formula & symmetry & case & theory & remark & result \\
\hline
Sr2Ag5Zn5 & Pmmm & - & ML-r²SCAN & - & estimated band gap 0.00 eV \\
amorphous Hf89Zr11 oxynitride with 41% N & - & - & ML-r2SCAN+rVV10 & a learned potential made the glass & density 9.55 g/cm³ \\
Y$_8$PtZn$_2$ (1 0 0) surface & C2/m, monoclinic & - & an ML model of the study of adsorption in HSE06 (starting from r2SCAN's structures) & - & adsorption energy of H by HSE06 -1.13 eV \\
Gd(OH)S & Pnma, orthorhombic & - & ML-HSE & - & estimated band gap 3.78 eV \\
ordered Mg$_{0.75}$Cd$_{0.25}$Se$_{0.125}$S$_{0.875}$ & P$\bar{4}$m2, tetragonal & - & ML-r2SCAN+rVV10 & - & estimated band gap 2.71 eV \\
CaNa$_5$ & P6/mmm, hexagonal & - & ML-GGA-PBEsol & - & phonon-limited resistivity at 300 K 8.3 μΩ cm \\
Ag2Ga2PoS3 & C2 & neutral Ag vacancy, Ag-rich & ML-r2SCAN+rVV10 & - & defect formation energy 0.53 eV \\
In0.1875Ga0.8125N/GaN on Al0.1875Ga0.8125N(10−10) & - & - & ML-HSE06 with spin–orbit coupling & this method failed a lab check & electron barrier from the first layer into the second 0.49 eV \\